NiMg2O3(010) surface in Cmc21, no. 36 was studied in ML-r2SCAN meta-GGA, where its ionization potential equals 4.7 eV.
Within ML-r2SCAN meta-GGA, manganese monosulfide(100) surface in Fm-3m, no. 225 is found to have an ionization potential of 4.9 eV.
CaRaSiO4(210) surface in Pnma, no. 62 was studied in ML-r2SCAN meta-GGA, where its ionization potential equals 5.3 eV.
Be2SiS2Cl4(100) surface in Ibam, no. 72 was studied in ML-r2SCAN meta-GGA, where its ionization potential equals 6.8 eV.
hafnium zirconate(31-1) surface in C2/m, no. 12 was studied in ML-r2SCAN+rVV10, where its ionization potential equals 6.8 eV.
Y2Sr3S5F2(112) surface in I4/mmm, no. 139 was studied in ML-r2SCAN meta-GGA, where its ionization potential equals 4.8 eV.
copper iron diselenide(100) surface in P-42m, no. 111 was studied in ML-r2SCAN meta-GGA, where its ionization potential equals 5.5 eV.
The (110) surface of MgV2O6 in P-1 was studied in ML-r2SCAN+U, where its ionization potential equals 8.6 eV.